Estimates, from a fitted model

# ML-estimated band gap [eV]; ML-estimated Debye characteristic temperature [K]
indium copper sulfide In1.6Cu0.4S2.05: 1.22 243
Li2Ga2SiS6: 4.07 334
NiV1.94As0.06O6: 1.68 497
SrLa2HgS5 [I4/mcm]: 2.38 243
rubidium technetium chloride Rb2TcCl6: 2.22 168
CaAgAs0.94Sb0.06: 0.49 271
CsBiP2S6: 2.31 185
K2Sr2S3O12: 7.57 344
yttrium samarium vanadium oxide Y0.51Sm0.49VO4: 3.59 430
CeIn2SO2F3: 2.11 318
sodium gold titanium selenide NaAu3TiSe4 [P-43m]: 1.18 144
PdP2N2O11: 2.50 263
titanium manganese oxide Ti0.99Mn0.01O2: 3.16 768
mercury cadmium sulfide Hg0.98Cd0.02S: 1.61 145
BaYO2(NO3): 4.00 352
Cs3Sb0.99Bi1.01Br9: 2.38 126
Rb2SrSiS4 [R3c]: 4.01 202
ScTlO2: 2.55 313
Cs2NaBiI2.3Br3.7: 2.29 123
P1.99Ni0.01S3: 2.86 223
silver yttrium selenide AgYSe2 [R-3m]: 1.87 213
cesium zirconium hafnium iodide Cs2Zr0.01Hf0.99I6: 2.65 105
cesium tantalum iodide Cs3Ta2I9: 0.86 97.9
Ho0.84Lu0.16O4V: 3.72 418
Al2Fe3Si2.82Ge0.18 [P-1]: 0.22 629
NaYb3P2S10: 2.12 260
In0.1Ga0.6As0.4P0.9: 1.20 334
dysprosium yttrium indium selenide DyY6In3Se15: 1.71 238
Cd0.06Hg2.94S2Cl2: 2.72 126
LaAl0.8B0.2S3: 2.93 305
CaSi0.8Ge0.2O3: 6.37 561
Zn3As2S7: 2.34 260